# Machine-learning estimates (not simulated directly)

Crystal, Space group, System, Functional, Remark, Result
orthorhombic InLaBeO4, Pca21, "F substitutional on O, in the growth environment that most promotes this defect", ML-r²SCAN with HSE06 band edges, further charges may be stable, formation energy ΔEf with the Fermi level at the center of the bandgap -0.2 eV
Zn2(SO4)(OH)2, C2/c, "Zn vacancy, in the growth that favours it most", ML-r²SCAN with HSE06 band edges, further charges may be stable, formation energy ΔEf with the Fermi level at the center of the bandgap 2.2 eV
monoclinic Zn2Ge2AsP3, C2, "Ce substitutional on Zn, in the growth environment that most promotes this defect", ML-r²SCAN with HSE06 band edges, further charges may be stable, formation energy ΔEf with the Fermi level at the center of the bandgap 3.0 eV
monoclinic AlSr2GeP, P21/m, "H interstitial, in the growth environment that most promotes this defect", ML-r²SCAN+rVV10 with HSE06 band edges, further charges may be stable, formation energy ΔEf with the Fermi level at the center of the bandgap 0.8 eV
orthorhombic InScS3, Cmc21, "Sn substitutional on In, in the growth environment that most promotes this defect", ML-r²SCAN+rVV10 with HSE06 band edges, further charges may be stable, formation energy ΔEf with the Fermi level at the center of the bandgap 0.3 eV
trigonal CaSr2O3, P-3m1, "Li substitutional on Ca, in the growth environment that most promotes this defect", ML-r²SCAN with HSE06 band edges, further charges may be stable, formation energy ΔEf with the Fermi level at the center of the bandgap 0.3 eV
hexagonal MoWS4, P-6m2, "Ta substitutional on W, in the growth environment that most promotes this defect", ML-r²SCAN+rVV10 with HSE06 band edges, further charges may be stable, formation energy ΔEf with the Fermi level at the center of the bandgap -0.4 eV
cubic Zn4Se3S, P-43m, Br interstitial, "an ML model of the study of a defect (r²SCAN, against HSE06's band edges)", further charges may be stable, "formation energy of the defect with the Fermi level at mid-gap, under growth conditions that favour it 3.3 eV"